Rough figures, taken from calculations and perturbed at random

approximate r2SCAN meta-GGA predicts that C interstitial migration in polar orthorhombic HfO2 (charge state +4) has an Em along [0 0 1] of 0.8 eV. approximate HSE06 hybrid DFT predicts that the H-H pair (H(i)–H(i)) in GaP has an Eb (positive = bound) for H(i)^{-} + H(i)^{+} ⇌ (H(i)-H(i))^{0} of 2.19 eV. approximate r2SCAN meta-GGA predicts that Ge interstitial migration in MgO (charge state 0) has a ΔEm for migration in the (1 1 1) plane of 0.53 eV. approximate HSE06 hybrid DFT predicts that the Be-Ca pair (Be(Ga)–Ca(Ga)) in monoclinic Ga2O3 (remark: the host may rearrange around Be_Ga–Ca_Ga(+1)) has an Eb (positive = bound) for Be(Ga)^{+} + Ca(Ga)^{0} ⇌ (Be(Ga)-Ca(Ga))^{+} of 1.6 eV. approximate HSE06 hybrid DFT predicts that N on B's site in h-BN (P63/mmc) has a transition level ε(0/+) measured down from the CBM of 3.63 eV. approximate HSE06 hybrid DFT gives Li interstitial migration in 3C-SiC (charge state +1) a three-dimensional migration energy of 2.03 eV. approximate HSE06 hybrid DFT predicts that C vacancy in C (Fd-3m) has a transition level ε(+/2+) measured from the VBM of 1.07 eV. approximate HSE06 hybrid DFT gives Ge on Al's site next to a vacancy of N in wurtzite AlN (P63mc) (remark: Ge_Al–v_N(-4) may not be converged; a lower state of Ge_Al–v_N(-3) may be missing) a transition level ε(4−/3−) measured from the VBM of 4.95 eV. approximate HSE06 hybrid DFT predicts that the C-F pair (C(O)–F(O)) in α-quartz SiO2 (P3_221, trigonal) (remark: C_O–F_O(-1) has rearranged away from the named sites) has an Eb (positive = bound) for C(O)^{0} + F(O)^{-} ⇌ (C(O)-F(O))^{-} of 4.92 eV. approximate HSE06 hybrid DFT predicts that the Be-H pair (Be(Ga)–H(i)) in GaSb has an Eb (positive = bound) for Be(Ga)^{-} + H(i)^{+} ⇌ (Be(Ga)-H(i))^{0} of 0.32 eV. approximate HSE06 hybrid DFT predicts that the Hf-Mg pair (Hf(Al)–Mg(Al)) in rhombohedral LaAlO3 has an Eb (positive = bound) for Hf(Al)^{+} + Mg(Al)^{+} ⇌ (Hf(Al)-Mg(Al))^{2+} of -0.56 eV. approximate HSE06 hybrid DFT gives a substitutional N impurity at the O site in zircon-type HfSiO4 a transition level ε(−/0) measured from the VBM of 2.34 eV. approximate HSE06 hybrid DFT predicts that the Mn-Sc pair (Mn(Ga)–Sc(Ga)) in GaN has an Eb (positive = bound) for Mn(Ga)^{2+} + Sc(Ga)^{0} ⇌ (Mn(Ga)-Sc(Ga))^{2+} of -0.39 eV. approximate r2SCAN meta-GGA predicts that Br interstitial migration in rhombohedral YOF (charge state -1) (remark: In r2SCAN a form with the displaced host atom further from the guest, or the host further rearranged, lies up to 0.3 eV below the lowest compact form) has a ΔEm for migration in the (0 0 1) plane of 1.42 eV. approximate HSE06 hybrid DFT predicts that F on O's site next to interstitial H in alpha-Al2O3 (R-3c) has a transition level ε(2−/0) measured from the VBM of 7.95 eV. approximate HSE06 hybrid DFT predicts that the Si-vacancy pair (Si(Ga)–Va(Ga)) in CuAu-I ordered In0.5Ga0.5As (P-4m2, tetragonal) (chemically ordered alloy) (remark: Si_Ga–v_Ga(-2) can rearrange into a lower defect; Si_Ga–v_Ga can rearrange into a lower defect) has a transition level ε(2−/−) measured from the VBM of 0.43 eV.